AlCo3Ga8Y12 [P4/mmm] was studied in ML-r2SCAN, where its bulk elastic modulus equals 71 GPa. Within ML-r2SCAN, Co2Ga2O8Si [C2/m] is found to have a bulk elastic modulus of 200 GPa. Within ML-r2SCAN, As7La6O52Sc7Si7 [P-1] is found to have a bulk elastic modulus of 143 GPa. Within ML-r2SCAN, HfV4Nb [F-43m] is found to have a bulk elastic modulus of 159 GPa.